1. NaGeVO5 [P21/c, No. 14], T/K = 300: ML-r²SCAN+rVV10 heat-capacity-weighted anharmonic phonon linewidth as a percentage of frequency 3.43
2. LaAl3V4O16 [C222, No. 21], T/K = 300: ML-r2SCAN heat-capacity-weighted anharmonic phonon linewidth as a percentage of frequency 2.00
3. Co5MnO12 [C2/m, No. 12], T/K = 300: ML-r2SCAN heat-capacity-weighted anharmonic phonon linewidth as a percentage of frequency 0.40
4. Pu2HfBi2S6 [C2/m, No. 12], T/K = 300: ML-r2SCAN heat-capacity-weighted anharmonic phonon linewidth as a percentage of frequency 2.88
5. Li3SrAlO4 [P6/mmm, No. 191], T/K = 300: ML-r2SCAN heat-capacity-weighted anharmonic phonon linewidth as a percentage of frequency 2.69
6. CsRb3Li12Ge4O16 [I4/m, No. 87], T/K = 300: ML-r2SCAN heat-capacity-weighted anharmonic phonon linewidth as a percentage of frequency 4.84
7. RhTe6Br3 [R-3c, No. 167], T/K = 300: ML-r²SCAN+rVV10 heat-capacity-weighted anharmonic phonon linewidth as a percentage of frequency 2.35
8. Sr3Cr2S6 [R-3c, No. 167], T/K = 300: ML-r2SCAN heat-capacity-weighted anharmonic phonon linewidth as a percentage of frequency 1.79
9. GeSO3 [C2/c, No. 15], T/K = 300: ML-r²SCAN+U heat-capacity-weighted anharmonic phonon linewidth as a percentage of frequency 5.76
10. MnNi2Pb6Cl18 [Fm-3m], at 300 K: ML-r²SCAN+U+rVV10 heat-capacity-weighted anharmonic phonon linewidth as a percentage of frequency 7.90
11. Zn2HfO4 [P-1, No. 2], T/K = 300: ML-r2SCAN heat-capacity-weighted anharmonic phonon linewidth as a percentage of frequency 2.58
12. NaNi2CoF8 [P-1, No. 2], T/K = 300: ML-r²SCAN+U heat-capacity-weighted anharmonic phonon linewidth as a percentage of frequency 4.31
13. Rb4Li4SO3 [P-1, No. 2], T/K = 300: ML-r²SCAN+rVV10 heat-capacity-weighted anharmonic phonon linewidth as a percentage of frequency 6.29
14. Ba6Mg2Zr3ZnSe15 [P2/c, No. 13], T/K = 300: ML-r²SCAN+rVV10 heat-capacity-weighted anharmonic phonon linewidth as a percentage of frequency 4.35
15. Ba3CdCo2O6 [Pnma, No. 62], T/K = 300: ML-r²SCAN+U heat-capacity-weighted anharmonic phonon linewidth as a percentage of frequency 4.18
16. Ga7Al8BAs8P8 [P1, No. 1], T/K = 300: ML-r2SCAN heat-capacity-weighted anharmonic phonon linewidth as a percentage of frequency 0.48
17. Tm(SO3)F [P21/c, No. 14], T/K = 300: ML-r2SCAN heat-capacity-weighted anharmonic phonon linewidth as a percentage of frequency 2.44
18. CuGd2S4O16 [P-1, No. 2], T/K = 300: ML-r2SCAN heat-capacity-weighted anharmonic phonon linewidth as a percentage of frequency 4.30
19. In(SO4)(OH) [C2/c, No. 15], T/K = 300: ML-r2SCAN heat-capacity-weighted anharmonic phonon linewidth as a percentage of frequency 4.60
20. calcium nitride fluoride (Ca2NF) [R-3m, No. 166], T/K = 300: ML-r²SCAN+rVV10 heat-capacity-weighted anharmonic phonon linewidth as a percentage of frequency 3.98
21. GdGeSeI3Br2 [P-1, No. 2], T/K = 300: ML-r²SCAN+rVV10 heat-capacity-weighted anharmonic phonon linewidth as a percentage of frequency 4.38
22. Ge2RuS2 [Cc, No. 9], T/K = 300: ML-r²SCAN+rVV10 heat-capacity-weighted anharmonic phonon linewidth as a percentage of frequency 0.66
23. Sr2Bi2O7 [Imma, No. 74], T/K = 300: ML-r2SCAN heat-capacity-weighted anharmonic phonon linewidth as a percentage of frequency 4.73
24. ScCo2BP2O10 [R3, No. 146], T/K = 300: ML-r²SCAN+U heat-capacity-weighted anharmonic phonon linewidth as a percentage of frequency 1.75
25. barium divanadate (Ba2V2O7) [Imma, No. 74], T/K = 300: ML-r2SCAN heat-capacity-weighted anharmonic phonon linewidth as a percentage of frequency 6.81
26. NaTi2SbO6 [P4mm], at 300 K: ML-r2SCAN heat-capacity-weighted anharmonic phonon linewidth as a percentage of frequency 3.89
27. BaVOF4 [Fdd2, No. 43], T/K = 300: ML-r²SCAN+U heat-capacity-weighted anharmonic phonon linewidth as a percentage of frequency 6.39
28. TaSN [I-4, No. 82], T/K = 300: ML-r2SCAN heat-capacity-weighted anharmonic phonon linewidth as a percentage of frequency 1.30
29. Fr8Ta6O19 [I4/m, No. 87], T/K = 300: ML-r2SCAN heat-capacity-weighted anharmonic phonon linewidth as a percentage of frequency 3.85
30. LiU3O8 [Amm2, No. 38], T/K = 300: ML-r²SCAN+U heat-capacity-weighted anharmonic phonon linewidth as a percentage of frequency 2.75
31. ZnMnP2O7 [P1], at 300 K: ML-r²SCAN+U heat-capacity-weighted anharmonic phonon linewidth as a percentage of frequency 4.22
32. CaTi2O5 [Pmmn, No. 59], T/K = 300: ML-r2SCAN heat-capacity-weighted anharmonic phonon linewidth as a percentage of frequency 2.22